ML estimates for possibly hypothetical materials (not calculations):

We ran ML-r2SCAN on Ni6Pt2W (space group Cm) and found that its orientation-averaged linear expansion coefficient α(300 K) is 10.2 ppm/°C.
When Ba0.5Ca0.5SnO3/Ba0.5Sr0.5TiO3, pseudomorphic on BiInO3(001) is calculated with an ML model of a dielectric-dependent hybrid + SOC (remark: this method failed a lab check), the valence band offset (Ba0.5Ca0.5SnO3 relative to Ba0.5Sr0.5TiO3) is -0.94 eV.
We ran ML-r²SCAN+rVV10 on monolayer MoTe2 on an IrTe2 electrode and found that its unrelaxed work of separation W_sep is 0.35 J m⁻².
When the Co3Nb/a-HfSiO4 interface is calculated with ML-r2SCAN (remark: a learned potential made the glass), the unrelaxed work of separation is 1.57 J m⁻².